ML estimates for possibly hypothetical materials

With ML-r2SCAN + spin-orbit coupling, we obtain for Ca5Au2O8 [I4/mmm] a r2SCAN band gap with spin-orbit coupling of 1.67 eV. Calculations on Na3PbB5O10 [P-1, triclinic] with ML-r2SCAN + spin-orbit coupling yield a r2SCAN band gap with spin-orbit coupling of 4.30 eV. Calculations on Na2Li2ScBiSe6 [P-1, triclinic] with ML-r2SCAN + spin-orbit coupling yield a r2SCAN band gap with spin-orbit coupling of 0.76 eV. Calculations on BeSiAs2 [I-42d, tetragonal] with ML-r2SCAN + spin-orbit coupling yield a r2SCAN band gap with spin-orbit coupling of 1.23 eV.